None of the values below was calculated or measured; each is a machine-learned estimate of what the named method would yield. Some random noise has been added.

Modelling W$_{2}$C(111) coated with RuAl(110), with 0.42 ML of oxygen at the boundary (remark: not checked against measurements) with ML-estimated r2SCAN meta-GGA, one finds that the relaxed interfacial work of separation is 2.0 J/m².
For the relaxed film-substrate work of separation for TiN(001) on Mo$_{2}$C(111) with 1.2e15 atoms/cm² of silicon trapped beneath the film (remark: not checked against measurements), the ML-estimated r2SCAN meta-GGA value is about 0.8 J/m².
According to ML-estimated HSE06 hybrid DFT, the binding energy (positive if they attract) (between neutral defects) for Zr on Si's site next to interstitial Nb in diamond cubic Si (Fd-3m) equals about 1.3 eV.
Here the binding energy (positive if they attract) (between neutral defects) for a defect pair of a substitutional vanadium dopant and a substitutional zinc dopant in diamond cubic Si (Fd$\bar{3}$m) is given by ML-estimated HSE06 hybrid DFT as 1.5 eV.
Density functional theory with ML-estimated r2SCAN meta-GGA puts the bulk-to-interface transfer energy (dopant energy at the best interface site minus that in the semiconductor) for the BaSi (relaxed from COD 2311051)/Ge(111) interface with the B_i defect (remark: an idealized interface) at -2.32 eV.
The ML-estimated HSE06 hybrid DFT functional places the binding energy E_b (neutral pair from neutral constituents, isolated defects minus complex) for the complex formed by a substitutional tellurium impurity at the oxygen site and a substitutional hydrogen impurity at the oxygen site in HfO₂ (Pca2₁, #29) at 0.97 eV.
For a vacancy of O next to Pt on Al's site in rhombohedral LaAlO3 (R-3c), the binding energy (positive if they attract) (between neutral defects) at the ML-estimated HSE06 hybrid DFT level of theory is 2.2 eV.
For the minimum segregation energy (interface minus semiconductor interior, at the most favourable site) of an interstitial hafnium atom at the interface of Ru on Ge(111) (remark: an idealized interface), ML-estimated r2SCAN meta-GGA yields -3.0 eV.
In this work, the pair binding energy (isolated defects minus complex) for neutral pair from neutral constituents for a pair made of nickel replacing germanium and phosphorus replacing germanium in zinc blende Si0.5Ge0.5 (chemically ordered alloy) at the ML-estimated HSE06 hybrid DFT level is 1.2 eV.
Checked the ML-estimated r2SCAN meta-GGA segregation energy (final minus initial energy as the dopant leaves the semiconductor interior for the best interface site) for indium occupying one Ge site at the junction of NiAs and Ge(100) (remark: an idealized interface) and got about -1.1 eV.
In the case of one scandium atom in an interstitial position at the Si(111) face beneath a layer of Rh$_{2}$Si (Co2Si type) (remark: an idealized interface), the segregation energy per dopant atom from ML-estimated r2SCAN meta-GGA is about -3.13 eV.
For the work of separation (relaxed separated slabs minus the joined interface, per unit area, with the impurity on its preferred side) of Cu(111) on Al-ended Nb$_{2}$AlC(0001) with boron at an areal density of 12.0 nm^-2 between them (remark: this method has passed no lab check, and failed one on pairs that react), ML-estimated r2SCAN+rVV10 yields 2.6 J/m².
The binding energy of the complex (isolated defects minus complex) for neutral pair from neutral constituents for La on Sn's site next to interstitial Cu in alpha-SnO (P4/nmm), according to ML-estimated HSE06 hybrid DFT, is 0.8 eV.
The ML-estimated HSE06 hybrid DFT value of the association energy (positive = bound) for neutral defects for Sc at an interstitial site complexed with Nb at the Al position in AlN is -0.4 eV.
Within the ML-estimated r2SCAN meta-GGA approximation, the best-site segregation energy (interface minus semiconductor interior) for a single sulfur interstitial at the interface that SiGe(100) forms with Al$_{0.9}$Mg$_{0.1}$O$_{1.45}$ (remark: an idealized interface; a learned potential made the glass) takes the value -2.02 eV.
The ML-estimated r2SCAN meta-GGA work of adhesion (energy per area to part the interface into relaxed surfaces, leaving the impurity where the energy is lower) for Bi(0001) in contact with Al-ended Nb$_{2}$AlC(0001) across an interface containing chlorine at a dose of 1.3e15 cm^-2 (remark: not checked against measurements) is about 0.2 J/m².
ML-estimated HSE06 hybrid DFT complex binding energy (neutral pair from neutral constituents, isolated defects minus complex) for the (Ruᵢ + Mo(Ga)) complex in GaP: 1.91 eV.
Estimated dopant segregation energy for interstitial iron at the junction of HfSi$_{2}$ (C49) and Ge(110) (remark: an idealized interface) (ML-estimated r2SCAN meta-GGA): -4.17 eV.
